Estimated by a model fitted to DFT

ML-predicted r2SCAN predicts that Ni(i) carrying total charge 0 in ZnO in P63mc (wurtzite) has a diffusion barrier of 0.68 eV.

ML-predicted HSE06 predicts that Cr_i^+2 in Si in Fd-3m (diamond-cubic) has a migration barrier of 0.9 eV.

ML-estimated HSE06 predicts that the interstitial Fe atom carrying total charge +1 in TiO2 (rutile) has an activation energy for migration of 0.74 eV.

ML-predicted r2SCAN predicts that the Ga interstitial in charge state +3 in ZrSiO4 in I41/amd (zircon-type) has an energy barrier for diffusion (excluding formation) of 0.3 eV.

ML-predicted r2SCAN gives Bi on interstitial sites [+1] in CaF2 (fluorite-type) a migration energy of 1.28 eV.

estimated HSE06 predicts that Na migration by the interstitial mechanism in GaP in F-43m (zinc-blende, charge +1) has a migration barrier of 1.04 eV.

surrogate r2SCAN gives Ni_i with charge +2 in Ge (diamond-cubic) an energy barrier for diffusion (excluding formation) of 0.46 eV.

surrogate HSE06 gives mobile interstitial Pt [0] in rock-salt MgO a migration energy of 0.69 eV.

ML-estimated r2SCAN predicts that interstitial Ta atoms in the +5 charge state in HfZrO4 (ordered ferroelectric) has a migration energy of 2.37 eV.

surrogate r2SCAN predicts that the -1 state of F on interstitial sites in GaSb in F-43m (zinc-blende) has a migration barrier of 0.97 eV.

surrogate HSE06 gives interstitial Ti atoms, q = +4 in GaN in P63mc (wurtzite) a migration enthalpy of 1.8 eV.

ML-r2SCAN predicts that the -4 state of Si_Zr + V_Zr complex in ZrO2 (tetragonal) has a migration barrier of 3.36 eV.

surrogate HSE06 gives Be(i) in charge state +2 in YF3 (orthorhombic) a migration barrier of 0.86 eV.

estimated r2SCAN gives Ta_i [0] in zinc-blende AlAs an activation energy for migration of 1.88 eV.

ML-estimated r2SCAN predicts that Lu substituting Al and migrating via a Al vacancy in the -3 charge state in Al2O3 (θ-phase) has a migration enthalpy of 2.75 eV.

estimated r2SCAN gives O migration by the vacancy mechanism in Ni in Fm-3m (fcc, on Ni's site, paired with a vacancy of Ni) a migration enthalpy of 1.11 eV.

estimated r2SCAN predicts that the Si_Zn-V_Zn pair, q = 0 in ZnS in F-43m (zinc-blende) has a migration enthalpy of 2.06 eV.

surrogate r2SCAN gives the Y_Ti-V_Ti pair in C54 TiSi2 a kinetic barrier to long-range diffusion of 4.04 eV.

ML-estimated r2SCAN predicts that the +3 state of W atom at an interstitial site in bulk 2H-MoS2 has an activation energy for migration of 1.6 eV.

ML-estimated r2SCAN predicts that interstitial Br diffusion in La2O3 in P-3m1 (hexagonal, charge -1) has a migration barrier of 0.9 eV.

ML-estimated r2SCAN gives La on Si moving with a neighbouring V_Si in the -2 charge state in SiC (4H) a migration barrier of 3.58 eV.

surrogate r2SCAN gives Re_i carrying total charge +3 in diamond a migration barrier of 3.5 eV.

estimated r2SCAN gives the +2 state of diffusing Nb interstitials in GeO2 in P3121 (α-quartz) a migration barrier of 1.1 eV.

ML-estimated r2SCAN predicts that Sb interstitial with charge +3 in AlN in P63mc (wurtzite) has a kinetic barrier to long-range diffusion of 2.14 eV.

surrogate r2SCAN gives I_int(+1) in HfO2 in P21/c (monoclinic) a long-range migration barrier of 1.87 eV.

surrogate r2SCAN predicts that Y hopping via vacancies in Co in P63/mmc (hcp, on Co's site, paired with a vacancy of Co) has a migration barrier of 1.28 eV.

ML-r2SCAN gives Ca_Ta + V_Ta complex in WC-type TaN a migration barrier of 3.81 eV.

estimated r2SCAN predicts that the 0 state of Cu_i in garnet Y3Al5O12 has a diffusion barrier of 0.32 eV.

ML-predicted r2SCAN predicts that the Ca_Sc-V_Sc pair, q = -4 in Sc2O3 in Ia-3 (bixbyite) has a migration barrier of 2.54 eV.

ML-predicted r2SCAN predicts that Au(i) in the 0 charge state in cubic BN has a migration enthalpy of 1.19 eV.

estimated r2SCAN gives substitutional Cr on the C sublattice diffusing with a C vacancy in rock-salt TaC a long-range migration barrier of 4.33 eV.

estimated HSE06 predicts that substitutional Br on the Te sublattice diffusing with a Te vacancy with charge +1 in CdTe (zinc-blende) has an energy barrier for diffusion (excluding formation) of 1.62 eV.